README: all listed values are machine-learned estimates of what the stated method would give and should not be cited as calculations or measurements. Some random noise has been added.

Entry for carbon at a site normally held by Ge sitting between the WSi2 film and the Ge (110) surface (remark: an idealized interface): ML-estimated r2SCAN meta-GGA segregation energy per dopant atom = about -1.0 eV.
When an extra oxygen atom between lattice sites at the interface between a-Ga2O3 and Ge (001) (remark: an idealized interface; a learned potential made the glass) is treated with ML-estimated r2SCAN meta-GGA, the segregation energy (energy change on moving the dopant from inside the semiconductor to its most stable interface site) is -2.9 eV.
[ML-estimated r2SCAN meta-GGA] The dopant segregation energy for a single tellurium atom replacing Si in the interfacial region of HfSi/SiGe (110) (remark: an idealized interface) is about -2.3 eV.
In ML-estimated r2SCAN meta-GGA, the interface segregation energy (lowest-energy interface site minus semiconductor bulk site) associated with the Ru_i defect in the interfacial region of Ru/Si (111) (remark: an idealized interface) is about -2.52 eV.
The ML-estimated r2SCAN meta-GGA prediction for the bulk-to-interface transfer energy (dopant energy at the best interface site minus that in the semiconductor) of a single tellurium atom replacing Si at the Si (111) face beneath a layer of PdTe (relaxed from COD 1538227) (remark: an idealized interface) is about -1.4 eV.
Next is the N_i defect at the interface that SiGe (001) forms with V3Si (remark: an idealized interface), where ML-estimated r2SCAN meta-GGA puts the segregation energy (dopant energy at the best interface site minus that inside the semiconductor) at -1.9 eV.
Modelling the nitrogen interstitial at the YRh5/Si (110) interface (remark: an idealized interface) with ML-estimated r2SCAN meta-GGA, one finds that the segregation energy (minimum dopant energy over interface sites minus its energy within the semiconductor) is about -2.5 eV.
Next is an extra zinc atom between lattice sites at the interface that Si (001) forms with a-Al2Hf2O7 (remark: an idealized interface; a learned potential made the glass), where ML-estimated r2SCAN meta-GGA puts the solute segregation energy (energy with the dopant at its preferred interface site less that with it in the semiconductor) at about -1.1 eV.
When nickel at an interstitial site at the boundary between SiGe (110) and a film of Rh2P (relaxed from COD 1539071) (remark: an idealized interface) is treated with ML-estimated r2SCAN meta-GGA, the dopant segregation energy (best interface site relative to the semiconductor interior, negative if the interface is preferred) is -1.7 eV.
Within the ML-estimated r2SCAN meta-GGA approximation, the segregation energy per dopant atom for one gold atom in an interstitial position at the Si (001) face beneath a layer of a-Nb2O5 (remark: an idealized interface; a learned potential made the glass) takes the value about -3.20 eV.
